Surrogate-model predictions

Calculations on a Sc-for-Zr substitution next to a Li-for-Zr substitution in monoclinic ZrO2 with surrogate HSE06 yield a binding energy for Li_Zr[-3] + Sc_Zr[-1] -> (Li_Zr-Sc_Zr)[-4] (> 0 is attractive) of -0.44 eV.

With estimated HSE06, we obtain for a vacancy on the C sublattice next to a Ge-for-Si substitution in beta-SiC a binding energy for Ge_Si[0] + V_C[0] -> (Ge_Si-V_C)[0] (> 0 is attractive) of 0.45 eV.

With surrogate HSE06, we obtain for a vacancy on the Ga sublattice next to a Se-for-O substitution in beta-Ga2O3 (remark: shallow levels aren't counted) a (+4/+3) defect level above the top of the valence band of 1.12 eV.

Calculations on C on Ga's site next to Zr on Ga's site in zinc-blende GaAs (space group F-43m) with ML-HSE06 yield a binding energy for EF at the VBM (> 0 is attractive) of -0.1 eV.

With ML-predicted HSE06, we obtain for an interstitial H atom next to a S-for-O substitution in MgO (space group #225) a binding energy for S_O[0] + H_i[+1] -> (S_O-H_i)[+1] (> 0 is attractive) of 0.61 eV.

With surrogate HSE06, we obtain for an Y-for-Si substitution next to a Nb-for-Si substitution in alpha-quartz SiO2 a binding energy for Nb_Si[+1] + Y_Si[-1] -> (Nb_Si-Y_Si)[0] (> 0 is attractive) of 1.33 eV.

With ML-predicted HSE06, we obtain for a Sn-for-Ga substitution next to a Nb-for-Ga substitution in alpha-GaN a binding energy for EF at midgap (> 0 is attractive) of -0.86 eV.

Calculations on a Ti-for-Zn substitution next to a Si-for-Zn substitution in wurtzite ZnO with ML-estimated HSE06 yield a binding energy for Si_Zn[+2] + Ti_Zn[+1] + e⁻ -> (Si_Zn-Ti_Zn)[+2] (> 0 is attractive) of -0.46 eV.